AgMgInSe3 in Cm by ML-HSEsol -> electronic dielectric constant 5.84
InAs1−xPx (x = 0.625)–InAs1−xPx (x = 0.375) heterointerface, pseudomorphic on InP(001) by ML-HSE06 + spin-orbit coupling (remark: this method failed a lab check) -> conduction band discontinuity ΔEc (positive if higher in the second layer) -0.12 eV
DyAg4Pb in F-43m by ML-DFT-r2SCAN -> elastic shear modulus 30.0 GPa
CsRb3Ba4Fe2Ta6O24 in R3m by ML-PBEsol+U (remark: without LO-TO splitting) -> highest Γ-point phonon frequency 847 1/cm
InxGa1−xN (x = 0.1875)–InxAl1−xN (x = 0.25) heterointerface, pseudomorphic on Al0.375Ga0.625N(0001) by ML-HSE06 + spin-orbit coupling (remark: this method failed a lab check) -> conduction band discontinuity ΔEc (positive if higher in the second layer) 0.59 eV
Ga4SiAs2S (110) surface in I-42m by ML-r2SCAN+rVV10 -> ionization energy 5.35 eV
Mg5Pd2 in Ibam, Pd/Mg site exchange, charge: 0 by ML-DFT-r2SCAN -> antisite pair formation energy (nearby sites) 1.25 eV
amorphous Si65Sr23Y12 oxide by ML-DFT-HSE06 (remark: a learned potential made the glass) -> predicted band gap including tail states 5.58 eV
In2Ga4Al2SbAs7 in Pm by ML-DFT-HSE06 -> predicted VBM–CBM gap 1.17 eV
In2TiS5 (40-1) surface in C2/m, from the bulk band edges by ML-DFT-HSE06 -> ionization energy 6.65 eV
Si1−xGex (x = 0.90625)–In0.1875Al0.8125As0.0625P0.9375 heterointerface, pseudomorphic on In0.25Ga0.75P(001) by ML-HSE06 + spin-orbit coupling (remark: this method failed a lab check) -> conduction band discontinuity ΔEc (positive if higher in the second layer) -0.27 eV
CrTiF5 in C2/m by ML-r2SCAN+U -> K0 59 GPa
SrLaPS in R3m, at 300 K by ML-r2SCAN+rVV10 -> kL (no isotope scattering) 7.7 W/m·K
NaTaO3(010) (orthorhombic perovskite structure) with a Sr(111) overlayer by ML-r2SCAN+rVV10 with HSE06 band edges -> electron Schottky barrier -0.08 eV
monoclinic LaVO4, H_i, in the growth that favours it most by ML-r2SCAN with HSE06 band edges (remark: further charges may be stable) -> defect formation energy at mid-gap 0.18 eV
Cu3PdO3 in C2/c by ML-r2SCAN+U -> K0 131 GPa
non-crystalline As11Sb11Te15Se63 by an ML model of a learned potential -> specific mass 4.79 g/cm3
AlF3(01-12)/BiTaO4(100) interface, fit 2 by ML-r2SCAN+rVV10 (remark: this method failed a lab check) -> separation work 1.20 J/m^2
InxAl1−xP (x = 0.5625)–AlxGa1−xAs (x = 0.25) heterointerface, pseudomorphic on GaAs(001) by ML-HSE06 + spin-orbit coupling (remark: this method failed a lab check) -> valence band discontinuity ΔEv (positive if higher in the first layer) -0.56 eV
Sr2GeTcO6 in Fm-3m, neutral V_O, O-rich by ML-DFT-r2SCAN -> formation energy E_f 4.65 eV
Ba4GeS7 in I4/mmm by ML-r2SCAN+rVV10 -> elastic shear modulus 22.5 GPa
SrHfxTi1−xO3 (x = 0.5)–LaAlxSc1−xO3 (x = 0.25) heterointerface, pseudomorphic on BaHf0.25Sn0.75O3(001) by an ML model of a dielectric-dependent hybrid + spin-orbit coupling (remark: this method failed a lab check) -> valence band discontinuity ΔEv (positive if higher in the first layer) -0.11 eV
Ta9TeSe2Br9Cl12 in P3m1 by ML-r2SCAN+rVV10 -> hole mass 11.5 mₑ
BiNbO4 (100) surface in Pnna, from the bulk band edges by ML-DFT-HSE06 -> ionization energy 7.50 eV